Sr3Ag3Zn (No. 36) by ML-r2SCAN meta-GGA -> phonon-limited resistivity at 300 K 36.7 μΩ cm
amorphous Bi0.87Ta0.13O1.63 by ML-r2SCAN with HSE06's shift (remark: a learned potential made the glass; this method failed a lab check) -> predicted Tauc gap 3.21 eV